Estimates for ideal, clean interfaces

compound & method & remark & W_sep [J m⁻²] \\
\hline
SrNb₄O₆ (001) (P4/mmm) on Li₃TaO₄ (001) (C2/c) & surrogate r2SCAN+rVV10 & this method failed a lab check: work of separation & 1.86 \\
Fd-3m LaMg2(110) on P42/mnm TiO2(110) & surrogate r2SCAN+rVV10 & this method failed a lab check: work of separation & 2.33 \\
La₄Ti₃O₁₂ (0001) (R3̄) on K₃P (101̄0) (P6₃/mmc) & surrogate r2SCAN+rVV10 & - & 1.16 \\
Pnma Pd3B(110) on Pm-3m ZrRu(110) & surrogate r2SCAN+rVV10 & - & 4.06 \\
I41md NbP(101) on Pm-3m LaPd3(100) & surrogate r2SCAN+rVV10 & - & 3.41 \\
P42/mnm Ti2N(110) on Pbcn Mo2C(101) & surrogate r2SCAN+rVV10 & - & 6.03 \\
TaSb₂ (001) (C2/m) on CaGeN₂ (110) (I4̄2d) & surrogate r2SCAN+rVV10 & this method failed a lab check: work of separation & 2.4 \\
Ti₂O (101̄0) (P3̄m1) on Cu (110) (Fm3̄m) & surrogate r2SCAN+rVV10 & - & 3.97 \\